At the ML-r2SCAN level, AlRu on top of SiO2 (remark: a learned potential made the glass) shows a work of separation W_sep without relaxation of 0.94 J m-2.
At the ML-r2SCAN level, crystalline ZrRu on amorphous Al2O3 (remark: a learned potential made the glass) shows a work of separation W_sep without relaxation of 3.44 J m-2.
According to ML-r2SCAN, Hf3Os on top of HfSiO4 (remark: a learned potential made the glass) has a work of separation W_sep without relaxation of 2.79 J m-2.
According to ML-r2SCAN, Ru3Ir on top of Al2O3, with 4.5 O/nm² at the interface (remark: a learned potential made the glass) has a work of separation W_sep without relaxation of 1.66 J m-2.
At the ML-r2SCAN level, largely disordered AlTa on top of Al2O3, with 7 O/nm² at the interface (remark: a learned potential made the glass) shows a work of separation W_sep without relaxation of 2.14 J m-2.
According to ML-r2SCAN, Si on top of HfSiO4 (remark: a learned potential made the glass) has a work of separation W_sep without relaxation of 1.38 J m-2.
At the ML-r2SCAN level, Tl3Ta on amorphous ZrO2 (remark: a learned potential made the glass) shows a work of separation W_sep without relaxation of 0.49 J m-2.
According to ML-r2SCAN, LaSi on top of HfSiO4 (remark: a learned potential made the glass) has a work of separation W_sep without relaxation of 2.11 J m-2.
According to ML-r2SCAN, crystalline RuN on top of ZrO2 (remark: a learned potential made the glass) has a work of separation W_sep without relaxation of 1.90 J m-2.
At the ML-r2SCAN level, Fe3Y on amorphous HfO2 (remark: a learned potential made the glass) shows a work of separation W_sep without relaxation of 3.12 J m-2.
At the ML-r2SCAN level, LuTa on amorphous HfO2 (remark: a learned potential made the glass) shows a work of separation W_sep without relaxation of 3.68 J m-2.
According to ML-r2SCAN, NiW on amorphous HfO2 (remark: a learned potential made the glass) has a work of separation W_sep without relaxation of 2.43 J m-2.
At the ML-r2SCAN level, largely disordered La3Au on top of ZrO2 (remark: a learned potential made the glass) shows a work of separation W_sep without relaxation of 4.26 J m-2.
According to ML-r2SCAN, PtTa on top of SiO2 (remark: a learned potential made the glass) has a work of separation W_sep without relaxation of 1.35 J m-2.
At the ML-r2SCAN level, largely disordered Pb3Co on top of ZrO2 (remark: a learned potential made the glass) shows a work of separation W_sep without relaxation of 0.33 J m-2.
According to ML-r2SCAN, largely disordered Be3Pt on top of ZrO2, with 7 O/nm² at the interface (remark: a learned potential made the glass) has a work of separation W_sep without relaxation of 3.95 J m-2.
At the ML-r2SCAN level, Mn3Co on top of Al2O3, with 2 O/nm² at the interface (remark: a learned potential made the glass) shows a work of separation W_sep without relaxation of 2.05 J m-2.
At the ML-r2SCAN level, crystalline W3Al on top of Al2O3, with 4.5 O/nm² at the interface (remark: a learned potential made the glass) shows a work of separation W_sep without relaxation of 2.14 J m-2.
According to ML-r2SCAN, BaPt on top of HfSiO4, with 7 O/nm² at the interface (remark: a learned potential made the glass) has a work of separation W_sep without relaxation of 1.97 J m-2.
According to ML-r2SCAN, crystalline NbZr on amorphous Al2O3 (remark: a learned potential made the glass) has a work of separation W_sep without relaxation of 3.66 J m-2.
At the ML-r2SCAN level, crystalline FeWC2 on amorphous HfO2 with 2 O/nm² between them (remark: a learned potential made the glass) shows a work of separation W_sep without relaxation of 2.54 J m-2.
At the ML-r2SCAN level, W3Pt on top of ZrO2 (remark: a learned potential made the glass) shows a work of separation W_sep without relaxation of 2.99 J m-2.
At the ML-r2SCAN level, crystalline MoTiC2 on top of SiO2 (remark: a learned potential made the glass) shows a work of separation W_sep without relaxation of 0.59 J m-2.
According to ML-r2SCAN, Cr3Nb on top of SiO2 (remark: a learned potential made the glass) has a work of separation W_sep without relaxation of 1.96 J m-2.
According to ML-r2SCAN, largely disordered W3Zn on top of HfO2 (remark: a learned potential made the glass) has a work of separation W_sep without relaxation of 2.78 J m-2.
According to ML-r2SCAN, largely disordered Ba3Al on amorphous HfSiO4 with 7 O/nm² between them (remark: a learned potential made the glass) has a work of separation W_sep without relaxation of 2.48 J m-2.
According to ML-r2SCAN, TiPd on top of ZrO2 (remark: a learned potential made the glass) has a work of separation W_sep without relaxation of 3.29 J m-2.
At the ML-r2SCAN level, crystalline Zr3TiN4 on top of Al2O3, with 7 O/nm² at the interface (remark: a learned potential made the glass) shows a work of separation W_sep without relaxation of 4.24 J m-2.
According to ML-r2SCAN, crystalline IrCdC2 on top of ZrO2 (remark: a learned potential made the glass) has a work of separation W_sep without relaxation of 1.60 J m-2.
According to ML-r2SCAN, Cu3Lu on top of Al2O3 (remark: a learned potential made the glass) has a work of separation W_sep without relaxation of 2.34 J m-2.
According to ML-r2SCAN, crystalline Hf3SnC4 on top of ZrO2, with 4.5 O/nm² at the interface (remark: a learned potential made the glass) has a work of separation W_sep without relaxation of 3.94 J m-2.
At the ML-r2SCAN level, Zn3Cu on top of Al2O3 (remark: a learned potential made the glass) shows a work of separation W_sep without relaxation of 0.75 J m-2.